Estimated by a model fitted to DFT

| Compound | Functional | Remark | Interfacial work of separation [J/m^2] |
|---|---|---|---|
| ilmenite-type CaSnO3(10-14) with a body-centered cubic Na(100) overlayer | surrogate r2SCAN+rVV10 | this method failed a lab check: work of separation | 0.94 |
| tetragonal NbPd3(101) with an orthorhombic Cr3C2(001) overlayer | surrogate r2SCAN+rVV10 | - | 4.73 |